Neural-network predictions:

Calculations on BaCu2PtSb8Y4 in P-3m1, no. 164 with ML-r2SCAN yield a vt of 2.1 km/s.
With ML-r2SCAN+U and HSE06, we obtain for ZnCrTi(SeO4)3 in R3c an infrared intensity IIR of the strongest IR-active phonon of 3946 km/mol.